Q: What does ML-r²SCAN give for Ba3(AsO4)2 (R-3m)?
A: The vibrational free energy F_vib at T = 200 K is 43 meV atom⁻¹.

Task: estimate the ML-r²SCAN result for Cd1 I1 In1 S2 (Pnma, No. 62).
Answer: vibrational free energy F_vib at T = 200 K -5 meV atom⁻¹

Q: What does ML-r²SCAN give for Bi1 Ca2 O6 V1 (Cmc21, No. 36)?
A: The vibrational free energy F_vib at T = 200 K is 49 meV atom⁻¹.

Task: estimate the ML-r²SCAN+U+rVV10 result for Cl3 Mn1 Rb1 (P63cm, No. 185).
Answer: vibrational free energy F_vib at T = 200 K -8 meV atom⁻¹

Task: estimate the ML-r²SCAN+U result for Mg2 Mn3 O8 (C2/m, No. 12).
Answer: vibrational free energy F_vib at T = 200 K 74 meV atom⁻¹

Task: estimate the ML-r²SCAN+U result for TmFeO3 (Pnma).
Answer: vibrational free energy F_vib at T = 200 K 51 meV atom⁻¹

Task: estimate the ML-r²SCAN result for NaBa2F5 (Cmcm).
Answer: vibrational free energy F_vib at T = 200 K 12 meV atom⁻¹

Q: What does ML-r²SCAN give for NaEu2IrO6 (P21/c)?
A: The vibrational free energy F_vib at T = 200 K is 43 meV atom⁻¹.

Task: estimate the ML-r²SCAN result for Ag2 Ba9 K5 Li4 Pb10 (Immm, No. 71).
Answer: vibrational free energy F_vib at T = 200 K -29 meV atom⁻¹

Q: What does ML-r²SCAN+rVV10 give for LiMgMn2Te4 (I-4)?
A: The vibrational free energy F_vib at T = 200 K is -6 meV atom⁻¹.

Q: What does ML-r²SCAN+rVV10 give for Ga2 S3 Se1 Y2 (P-1, No. 2)?
A: The vibrational free energy F_vib at T = 200 K is 6 meV atom⁻¹.

Task: estimate the ML-r²SCAN result for ordered Ga0.75Al0.25N (I-4m2, No. 119).
Answer: vibrational free energy F_vib at T = 200 K 77 meV atom⁻¹

Q: What does ML-r²SCAN+rVV10 give for Bi3InTe6 (Cmc21)?
A: The vibrational free energy F_vib at T = 200 K is -32 meV atom⁻¹.

Q: What does ML-r²SCAN+rVV10 give for Ag12 Nb4 O1 S7 Se8 (P1, No. 1)?
A: The vibrational free energy F_vib at T = 200 K is -2 meV atom⁻¹.

Q: What does ML-r²SCAN give for H4 O12 S1 Se1 Zr2 (Pm, No. 6)?
A: The vibrational free energy F_vib at T = 200 K is 115 meV atom⁻¹.

Q: What does ML-r²SCAN+U give for Mn1 O6 Sr2 Ta1 (I4/mmm, No. 139)?
A: The vibrational free energy F_vib at T = 200 K is 45 meV atom⁻¹.

Q: What does ML-r²SCAN give for C11H16N2O2S (P-1, No. 2)?
A: The vibrational free energy F_vib at T = 200 K is 201 meV atom⁻¹.

Q: What does ML-r²SCAN+U give for Ba1 Co2 O4 (P21/m, No. 11)?
A: The vibrational free energy F_vib at T = 200 K is 64 meV atom⁻¹.

Q: What does ML-r²SCAN+rVV10 give for Ga7 Te10 (R32, No. 155)?
A: The vibrational free energy F_vib at T = 200 K is -12 meV atom⁻¹.

Task: estimate the ML-r²SCAN result for Sr2TaNbO7 (P1).
Answer: vibrational free energy F_vib at T = 200 K 48 meV atom⁻¹

Task: estimate the ML-r²SCAN result for Cu3 Mo2 O9 (Pnma, No. 62).
Answer: vibrational free energy F_vib at T = 200 K 54 meV atom⁻¹

Task: estimate the ML-r²SCAN result for PtZrS4 (I41md).
Answer: vibrational free energy F_vib at T = 200 K 25 meV atom⁻¹

Task: estimate the ML-r²SCAN+rVV10 result for Al1 Ga1 Sb1 Se1 (P-3m1, No. 164).
Answer: vibrational free energy F_vib at T = 200 K 6 meV atom⁻¹

Q: What does ML-r²SCAN give for Al6 Mn6 Nb1 (P6/mmm, No. 191)?
A: The vibrational free energy F_vib at T = 200 K is 32 meV atom⁻¹.

Q: What does ML-r²SCAN give for Ni1 Te1 (P63/mmc, No. 194)?
A: The vibrational free energy F_vib at T = 200 K is -7 meV atom⁻¹.

Task: estimate the ML-r²SCAN+rVV10 result for CsAlCl4 (Pnma).
Answer: vibrational free energy F_vib at T = 200 K -4 meV atom⁻¹

Q: What does ML-r²SCAN give for W7 Zn1 (Im-3m, No. 229)?
A: The vibrational free energy F_vib at T = 200 K is 11 meV atom⁻¹.

Task: estimate the ML-r²SCAN+U result for Ta7Cr8BiF48 (P21/c).
Answer: vibrational free energy F_vib at T = 200 K 31 meV atom⁻¹

Q: What does ML-r²SCAN give for Ba1 Bi1 Ca1 La1 O6 (Pc, No. 7)?
A: The vibrational free energy F_vib at T = 200 K is 36 meV atom⁻¹.

Q: What does ML-r²SCAN+rVV10 give for Cs1 Pr1 S2 (R-3m, No. 166)?
A: The vibrational free energy F_vib at T = 200 K is -3 meV atom⁻¹.

Task: estimate the ML-r²SCAN result for Ag2MgTiSe4 (I-4).
Answer: vibrational free energy F_vib at T = 200 K -8 meV atom⁻¹

Task: estimate the ML-r²SCAN result for half-Heusler ZrNiSi.
Answer: vibrational free energy F_vib at T = 200 K 30 meV atom⁻¹